Values estimated by a neural network for known or invented materials (not first-principles results):

With ML-r2SCAN, quasi-harmonic to first order, we obtain for Y8Al12Zn15Cd5 [P-4m2] a r²SCAN orientation-averaged coefficient of linear thermal expansion at 300 K of 14.4 ppm/K.